ML-r2SCAN shifted to the HSE06 gap gives Sr2LaVN4 (Pmn21) a direct optical absorption onset E_onset at 10 μm⁻¹ of 3.24 eV.
ML-r2SCAN + spin-orbit coupling gives C7H5KO5S (P-1) a CB spin splitting of 0.0 meV.
ML-r2SCAN+rVV10 gives Pu2H2IBr3 (P3m1) a cohesive energy of 3.73 eV atom⁻¹.
ML-DFT-r2SCAN predicts that YRhB (Fmmm) has a net magnetic moment μ of 0.001 μ_B/atom.
ML-DFT-r2SCAN gives Ti5Ir4In (P4/mmm) a reflectivity for light of wavelength 450 nm of 52.5 %.
ML-r2SCAN+rVV10 with HSE06 band edges predicts that rhombohedral GaF3 (01-12) deposited on cubic CaSe (100) has a CBM of GaF3 relative to CaSe of -0.91 eV.
ML-r2SCAN + spin-orbit coupling gives Li5O4Tl (P4_2/nmc) a k-linear spin-splitting coefficient of the valence band of 0.0000 eV Å.
ML-r2SCAN, against HSE06's band edges predicts that a cobalt-on-titanium antisite (Co_Ti) in Co2O4Ti (P4_322) has a deepest defect level measured from the nearest band edge of 1.21 eV.